Surrogate-model predictions for materials that may not exist.

With ML-r2SCAN, we obtain for the (20-1) surface of AgPtO2 in P2/m (from the bulk band edges) an ionization energy of 5.68 eV. Calculations on LaScSe3 in Pnma (at 300 K) with ML-r2SCAN+rVV10 yield an isotopically pure lattice thermal conductivity of 2.00 W/(m K). Calculations on tetragonal SmCu₁₉Pd₁₃Ru₂ in P4/mnc with ML-r2SCAN yield a shear modulus of 52 GPa. Calculations on a tetragonal Ti₄VC₄(110) slab in I4/m with ML-RPBE yield an adsorption energy of OOH by RPBE of 1.96 eV. With ML-r2SCAN and HSE06, we obtain for La2Tc2O7 in Fd-3m an electronic permittivity of 5.45. With ML-HSE06+SOC, we obtain for the InAs₁₋ₓPₓ (x = 0.8125)–InAs₁₋ₓPₓ (x = 0.5625) heterointerface (substrate: Ge(110)) (remark: this method failed a lab check) a hole barrier from the first layer into the second of -0.17 eV. With ML-r2SCAN+U+rVV10, we obtain for Rb7MnFe6Br24 in R-3 (at 300 K) an isotopically pure lattice thermal conductivity of 0.37 W/(m K). With ML-r2SCAN+rVV10 with HSE06 band edges, we obtain for a La (111)/SiO₂ (101) (α-cristobalite type) stack an electron barrier of 2.34 eV. With ML-r2SCAN, we obtain for a neutral Pd vacancy in Nb6Zn8Ge2Pd21 in P-6m2 (Pd-rich) a formation energy of 1.14 eV. Calculations on the IrO₂ (110)/1L arsenene junction with ML-r2SCAN+rVV10 with HSE06 band edges (remark: this method failed a lab check) yield an electron barrier of 0.66 eV. Calculations on interstitial Ag in cubic Ga₄Sb₃As in P-43m with an ML model of the study of a defect (r2SCAN+rVV10, against HSE06's band edges) (remark: further charges may be stable) yield a defect's formation energy in mid-gap, under the growth that favours it of 1.29 eV. Calculations on Ti(0001) on ZrO2-ended BaZrO3(001) (cubic perovskite structure) with ML-r2SCAN+rVV10 with HSE06 band edges yield an electron barrier of 0.57 eV. With ML-r2SCAN+rVV10, we obtain for Sb(0001) on PtCoO2(01−12) (delafossite structure) (remark: this method failed a lab check) a work of separation of 0.95 J/m². Calculations on Vac_O migration in orthorhombic barium orthotitanate in Pbam (ion charge: -2, path: the easiest) with ML-HSE06 on a learned potential's paths yield a migration barrier of 0.32 eV. Calculations on rhombohedral Pb₄Bi₂Te₇ in R-3m with ML-r2SCAN, quasi-harmonic to first order yield a mean linear thermal expansion at 300 K by r2SCAN of 17.8 10⁻⁶/K. Calculations on monoclinic Lu₃TiSnS₆O₃ in P2 (carriers: electrons) with ML-HSE06 with spin-orbit coupling where it matters, over all directions yield an electron effective mass of 1.55 electron masses. With ML-HSE06, we obtain for monoclinic Cs₄MoF₇ in C2/m an electronic permittivity of 2.26. Calculations on orthorhombic Pd₁₄CuGa in Amm2 with ML-r2SCAN yield a predicted band gap of 0.00 eV. With ML-r2SCAN+rVV10, we obtain for trigonal PuInSn₂Sb₄ in P3m1 a plasma frequency of 1.80 eV. With ML-HSE06 with spin-orbit coupling where it matters, averaged at 300 K, over all directions, we obtain for monoclinic Cs₃GaSe₃ in C2/m a mean hole mass in HSE06 of 4.4 mₑ. Calculations on a monoclinic U₂Ir₅In(001) slab in C2 with ML-r2SCAN yield a work function of 4.13 eV. Calculations on KCeS2 in R-3m with ML-r2SCAN+rVV10 and HSE06 yield a static dielectric constant of 10.6. With ML-r2SCAN+rVV10 with HSE06 band edges, we obtain for the I4/mmm Bi₂O₂Te (101)/Fm-3m ThO₂ (110) heterointerface, fit 2 a valence offset (film less substrate) of 2.52 eV. Calculations on the Fm-3m RbBr (100)/I4/mmm Ba₂ZnN₂ (001) heterointerface with ML-r2SCAN+rVV10 with HSE06 band edges yield a valence offset (film less substrate) of -3.90 eV.